A fitted model's guesses for materials that may not exist (not first-principles results).

When amorphous germanium-antimony-selenium-sulfur (21 at.% Ge, 6 at.% Sb, 66 at.% Se and 7 at.% S) is calculated with an ML model of a learned potential, the density is 3.99 g/cm³.

When a-Al-Si-Sr-Y-O (cation ratio Al:Si:Sr:Y = 41:24:20:15) is calculated with an ML model of a learned potential, the density is 3.46 g/cm³.